Approximate values from a learned model:

cubic ordered Zn0.75Mg0.25Se in P-43m, nitrogen incorporated on the selenium sublattice; ML-r2SCAN with HSE06 band edges (remark: further charges may be stable); (0/-) defect level below the bottom of the conduction band 2.4 eV
cubic RhPSe in P213, nitrogen incorporated on the selenium sublattice; ML-r2SCAN with HSE06 band edges (remark: further charges may be stable); (0/-) defect level below the bottom of the conduction band 1.4 eV
InSb in P63mc, V on In's site; ML-HSE06 (remark: further charges may be stable); (0/-) defect level below the bottom of the conduction band 0.0 eV
monoclinic Cu2SiTe3 in Cc, carbon incorporated on the silicon sublattice; ML-HSE06 (remark: further charges may be stable); (0/-) defect level below the bottom of the conduction band 0.4 eV
orthorhombic Ce8Pu3ThS20 in Pnma, antimony incorporated on the sulfur sublattice; ML-r2SCAN with HSE06 band edges (remark: further charges may be stable); (0/-) defect level below the bottom of the conduction band 0.9 eV
chalcopyrite MgSnSb2, oxygen incorporated on the antimony sublattice; ML-r2SCAN+rVV10 with HSE06 band edges (remark: further charges may be stable); (0/-) defect level below the bottom of the conduction band 0.7 eV
monoclinic Al2SeO2 in P21/c, lanthanum incorporated on the aluminum sublattice; ML-r2SCAN+rVV10 with HSE06 band edges (remark: further charges may be stable); (0/-) defect level below the bottom of the conduction band 0.2 eV
SnSi2O5 in Pnma, interstitial O; ML-DD-RSH-CAM (remark: further charges may be stable); (0/-) defect level below the bottom of the conduction band 3.0 eV
cubic CaO (calcium oxide) in Fm-3m, lithium incorporated on the calcium sublattice; ML-HSE06 (remark: further charges may be stable); (0/-) defect level below the bottom of the conduction band 4.7 eV
tetragonal LaPS4 in I41/acd, cobalt incorporated on the lanthanum sublattice; ML-HSE06 (remark: further charges may be stable); (0/-) defect level below the bottom of the conduction band 2.6 eV
orthorhombic NpOCl2 in Immm, nitrogen incorporated on the chlorine sublattice; ML-HSE06 (remark: further charges may be stable); (0/-) defect level below the bottom of the conduction band 1.5 eV
monoclinic Ba2LaNbO6 in Pc, chromium incorporated on the niobium sublattice; ML-HSE06 (remark: further charges may be stable); (0/-) defect level below the bottom of the conduction band 3.0 eV
trigonal CaMg2N2 (calcium magnesium nitride) in P-3m1, carbon incorporated on the nitrogen sublattice; ML-HSE06 (remark: further charges may be stable); (0/-) defect level below the bottom of the conduction band 1.9 eV
monoclinic Sr2SiO4 (strontium orthosilicate) in P21/c, aluminum incorporated on the silicon sublattice; ML-r2SCAN with HSE06 band edges (remark: further charges may be stable); (0/-) defect level below the bottom of the conduction band 5.1 eV
AgCd2BS4 in Pmn21, Li on Cd's site; ML-r2SCAN with HSE06 band edges (remark: further charges may be stable); (0/-) defect level below the bottom of the conduction band 2.2 eV
orthorhombic Al2GeO4Cl2 in Pnma, lithium incorporated on the aluminum sublattice; ML-HSE06 (remark: further charges may be stable); (0/-) defect level below the bottom of the conduction band 4.4 eV